# Learned estimates of DFT results

We ran ML-r2SCAN+rVV10 shifted to the HSE06 gap on Rb2CuAgTe4 [R3] and found that its n(589 nm) is 2.7.
When orthorhombic ScSBr [No. 62] (temp. 300 K) is calculated with ML-r2SCAN+rVV10, the volumetric heat capacity at constant volume is 1.5 MJ/(m³ K).
When trigonal ordered BeTe$_{0.8}$Se$_{0.2}$ [No. 156] is calculated with ML-r2SCAN+rVV10, the amorphous limit of the lattice thermal conductivity is 0.79 W/m·K.
We ran ML-DFT-r2SCAN on triclinic Ba$_{6}$Mo$_{5}$O$_{24}$As [No. 2] and found that its Poisson ratio (ν) is 0.32.
We ran ML-DFT-r2SCAN on monoclinic francium nickel selenide (Fr$_{2}$Ni$_{3}$Se$_{4}$) [No. 12] and found that its bulk modulus is 28 GPa.
We ran ML-DFT-r2SCAN on a neutral rhodium-site vacancy in hexagonal barium rhodium tin antimonide (BaRh$_{6}$Sn$_{3}$Sb) [No. 187] (under rhodium-rich conditions) and found that its unrelaxed E$_{form}$ is 1.0 eV.
We ran ML-DFT-r2SCAN on Ca3GaP3 [P63/m] and found that its mean longitudinal optical phonon energy is 38 meV.
When Mn3Ge4Ga [I4/mmm] is calculated with ML-DFT-r2SCAN, the lowest Drude plasma frequency is 2.8 eV.
When monoclinic intermetallic Ag$_{3}$AuCd [No. 11] is calculated with ML-DFT-r2SCAN, the reflectance dip wavelength is 426 nm.
When rhombohedral Sr$_{2}$TlBrO$_{6}$ [No. 146] is calculated with ML-DFT-r2SCAN, the c-axis hole mass m$_{h}$,c is 2.6 m_0.
We ran ML-r2SCAN+rVV10 shifted to the HSE06 gap on monoclinic RbCsPS$_{3}$ [No. 12] and found that its optical absorption coefficient for vertical transitions at a wavelength of 589 nm is 0 per μm.
We ran ML-DFT-r2SCAN on cubic Ti$_{6}$CoGe$_{2}$Pd$_{3}$Pb [No. 221] and found that its bulk modulus is 141 GPa.